Estimated by a model fitted to DFT

orthorhombic Ta5B6 (010)/hexagonal ZrB2 (10-11) stack / ML-r2SCAN+rVV10 / work of separation: 5 J/m²
cubic NiAl (111)/monoclinic TaSe3 (001) stack / ML-r2SCAN+rVV10 / work of separation: 1.6 J/m²
Pb (001)–GeO2 (110) (rutile structure) interface / ML-r2SCAN+rVV10 (remark: this method failed a lab check: a work of adhesion's change between two substrates) / work of separation: 0.7 J/m²
cubic MgAg (100)/orthorhombic KO (110) stack / ML-r2SCAN+rVV10 (remark: this method failed a lab check: work of separation) / work of separation: 0.8 J/m²
R-3m PtCoO2(01-12) on Fm-3m PbS(110) / ML-r2SCAN+rVV10 (remark: this method failed a lab check: work of separation) / work of separation: 1.2 J/m²
tetragonal Hf5Te4 (110)/tetragonal Pd4Se (110) stack / ML-r2SCAN+rVV10 / work of separation: 2.5 J/m²
Fm-3m HgPo(100) on P213 PdGa(100) / ML-r2SCAN+rVV10 / work of separation: 1.4 J/m²
Fm-3m NiSi2(111) on P3121 Se(10-10) / ML-r2SCAN+rVV10 (remark: this method failed a lab check: work of separation) / work of separation: 1.1 J/m²
orthorhombic KO (110)/cubic Li2Te (110) stack / ML-r2SCAN+rVV10 / work of separation: 0.9 J/m²
Os(0001) on PbO(001) (litharge structure) / ML-r2SCAN+rVV10 (remark: this method failed a lab check: a work of adhesion's change between two substrates) / work of separation: 1.1 J/m²
Pnma NdRhO3(100) on F-43m GaP(110) / ML-r2SCAN+rVV10 / work of separation: 1.9 J/m²
Fm-3m Pt(100) on P21/c Ca3WO6(10-1) / ML-r2SCAN+rVV10 (remark: this method failed a lab check: work of separation) / work of separation: 1.6 J/m²
tetragonal PdHg (111)/fcc Cu (110) stack / ML-r2SCAN+rVV10 / work of separation: 2.8 J/m²
monoclinic Ir4Si5 (100)/trigonal PtS2 (0001) stack / ML-r2SCAN+rVV10 (remark: this method failed a lab check: work of separation) / work of separation: 1.3 J/m²
face-centered cubic Al (100)/hexagonal Hf (10-10) stack / ML-r2SCAN+rVV10 / work of separation: 3.2 J/m²
orthorhombic Cu2SnTe3 (101)/rhombohedral Sb (0001) stack / ML-r2SCAN+rVV10 / work of separation: 0.5 J/m²